Approximate values: calculated results with some random noise added.

Result for Sn substituting for Al or Ga at the Al0.25Ga0.75N/GaN(0001) interface (0.95×10¹⁴ atoms/cm²), approximate r²SCAN level, segregation energy (from the interior of GaN): about 0.07 eV.
Approximate HSE | the H–Al complex (H_i–Al_Zn) in ZnSe (zinc selenide) | binding energy (positive if they attract) (Al_Zn(+1) + H_i(-1) → Al_Zn–H_i(0)) | about 1.02 eV
Turning to Y on Sn's site next to a vacancy of Sn in alpha-SnO (P4/nmm), the approximate HSE binding energy (positive if they attract) (between neutral defects) amounts to 2.02 eV.
Q: What is the approximate HSE binding energy (positive if they attract) (between neutral defects) for the S–S complex (S_P–S_P) in GaP (gallium phosphide) (remark: the host may rearrange around S_P–S_P(0))? A: 0.85 eV.
In the approximate r²SCAN+rVV10 with HSE06 band edges description of a bilayer with InSe on top of phosphorene, the electron barrier from the lower sheet into the upper is about -0.54 eV.
The migration barrier (along [1 0 0]) that approximate HSE assigns to As_i diffusion in ordered ferroelectric Hf0.5Zr0.5O2 (+5 charge state) is about 2.7 eV.
With exchange and correlation described by approximate HSE, the partition energy (inside Al0.25Ga0.75As less inside GaAs) for Zn substituting for Al or Ga at the Al0.25Ga0.75As/GaAs(001) interface (1.56×10¹⁴ atoms/cm²) is 0.15 eV.
For the conduction offset (film less substrate) for rock-salt MgO (100)/cubic Ag3PO4 (100), the approximate r²SCAN+rVV10 with HSE06 band edges value is about 4.5 eV.
Density functional theory with approximate r²SCAN+rVV10 with HSE06 band edges puts the electron barrier from the lower sheet into the upper for WSi2N4 on SnS2 at 1.47 eV.
Going by approximate r²SCAN, the binding energy (positive if they attract) (F_O(+1) + Mg_Zn(0) → F_O–Mg_Zn(+1)) for the Mg–F complex (Mg_Zn–F_O) in ZnO (zinc oxide) should be -0.05 eV.
Q: What is the approximate HSE migration barrier (along [0 0 1]) for Ge_i diffusion in β-silicon nitride (+2 charge state)? A: 0.10 eV.
Turning to the H–Si complex (H_i–Si_In) in bixbyite indium(III) oxide (Ia-3, No. 206), the approximate HSE binding energy (positive if they attract) (between neutral defects) amounts to 0.95 eV.
If you need the migration barrier (along [0 1 0]) for Zn_i diffusion in θ-aluminum oxide (neutral), approximate HSE gives 0.39 eV.
For the segregation energy (from the interior of In0.5Al0.5P) of the In0.5Al0.5P/In0.5Ga0.5P(001) heterojunction with an interfacial F interstitial (0.78×10¹⁴ atoms/cm²), approximate r²SCAN yields about 0.0 eV.
For the Sn_Si defect coordinated to 3 Ti and 3 Si at site 1 in plane 1 of Si/a-Ti0.50Si0.50 junction sample 7, we find the approximate r²SCAN (VASP, relaxed) shift of the electron barrier to be -0.16 eV.
Note on the F-doped Rh Σ13(134) GB (interstitial site 2): segregation energy per defect with approximate r²SCAN (VASP, on a learned potential's structure, cutoff ev: 450, mesh ang: 32, semicore: True) is about -2.47 eV.
Note on β-BaB2O4 (11-20)/hexagonal LaSeF (0001): valence offset (film less substrate) with approximate r²SCAN+rVV10 with HSE06 band edges is -2.96 eV.
